Approximate values: calculated results with some random noise added.

Modelling the interface of SiGe (Ge content 6.25%) with SiGe (Ge content 40.625%) on a (001) Si substrate with approximate HSE06+SOC, one finds that the ΔEv (Si0.9375Ge0.0625 relative to Si0.59375Ge0.40625) is about -0.30 eV.
In this work, the dopant energy at the interface relative to that in bulk AlAs for Te in place of As at the interface of AlAs on GaAs(001) (1.56×10¹⁴ per cm²) at the approximate r²SCAN level is -0.1 eV.
This section concerns diffusion of interstitial N in HfSiO4 (I4_1/amd, zircon-type, triply negative), whose upper bound on the 3D migration barrier in approximate r²SCAN is 1.58 eV.
Question: For Te substituting for As or P at the In0.5Al0.5As/InP(001) interface (1.43×10¹⁴/cm²), what is the dopant energy at the interface relative to that in bulk InP in approximate r²SCAN? Answer: -0.04 eV.
Q: What is the approximate r2SCAN+rVV10 with HSE06 band edges Schottky barrier height for holes for monolayer MoTe2 on TiS2 (remark: this method failed a lab check: a barrier's change between two contacts, against spectra)? A: -0.06 eV.
Approximate HSE06 predicts the (0/−2) charge transition level below the CBM for the Si_Hf–Si_Hf complex in hafnon (HfSiO4) to be 3.4 eV.
Modelling Be migration by the interstitial mechanism in HfO2 (Pca21, polar orthorhombic, charge +2) with approximate r²SCAN, one finds that the migration barrier along [0 0 1] is 1.09 eV.
For the interface of SiGe (Ge content 62.5%) with SiSn (Sn content 12.5%) on a (001) Si substrate, approximate HSE06+SOC gives the ΔEc (Si0.875Sn0.125 relative to Si0.375Ge0.625) as -0.17 eV.
If approximate r2SCAN+rVV10 is used for L10 MnPt(101) on a trigonal SiO2(10-10) substrate (remark: this method failed a lab check: work of separation), the resulting interfacial work of separation is 1.52 J/m².
For reference, the approximate HSE06 (+3/+1) charge transition level above the VBM for N on O's site next to Ti on Hf's site in HfO2 (Pca21) is about 2.2 eV.
Result for O_i in A-type La2O3, approximate PBE0 level, (0/−2) charge transition level above the VBM: about 3.12 eV.
Note on In migration by the vacancy mechanism in Ir (Fm-3m, fcc, on Ir's site, paired with a vacancy of Ir): formation energy of a vacancy with approximate r²SCAN is 1.64 eV.
The value we adopt for the approximate r2SCAN+rVV10 with HSE06 band edges ΔEv (PtTeS relative to Mo0.25W0.75S2) of the 2D heterostructure Mo0.25W0.75S2/PtTeS (remark: this method failed a lab check: barrier for holes) is about -0.7 eV.
Using approximate r²SCAN, we find that the minimum segregation energy for Co-doped Pt at 850 K is about -0.05 eV.
Approximate r²SCAN predicts the pairing energy (positive = bound) for Be_In′ + H_i• -> (Be_In–H_i)× for the Be_In–H_i complex in zinc blende InP to be 1.1 eV.
Going by approximate HSE06, the pairing energy (positive = bound) for C_Al• + O_i• -> (C_Al–O_i)•• for the C_Al–O_i complex in sapphire (Al2O3) should be 1.46 eV.
